Calculated results with some random noise added

3C-SiC, vacancy on the Si sublattice in the first coordination shell of N occupying one C site
functional: approximate HSE06
remark: v_Si(+1) can rearrange into a lower defect; v_Si can rearrange into a lower defect
binding energy at E_F = the valence band's top: 0.33 eV

polar orthorhombic HfO2, F on O's site next to a vacancy of Hf
functional: approximate HSE06
remark: F_O–v_Hf(+1) can rearrange into a lower defect; the host may rearrange around F_O–v_Hf(+1); F_O–v_Hf can rearrange into a lower defect; v_Hf(0) can rearrange into a lower defect; the host may rearrange around v_Hf(0); v_Hf can rearrange into a lower defect
binding energy (attraction positive) for F_O(+1) + v_Hf(0) → F_O–v_Hf(+1): 0.17 eV

monoclinic ZrO2, nearest-neighbor pair of a Nb atom occupying a Zr site and F in place of one O atom
functional: approximate HSE06
binding energy evaluated at the conduction band's bottom: -0.16 eV

wurtzite AlN (space group P63mc), Ca in place of one Al atom paired with a vacancy on the Al site
functional: approximate HSE06
remark: Ca_Al–v_Al(+2) can rearrange into a lower defect; the host may rearrange around Ca_Al–v_Al(+2); Ca_Al–v_Al can rearrange into a lower defect; v_Al can rearrange into a lower defect
binding energy of the +2 complex: 1.67 eV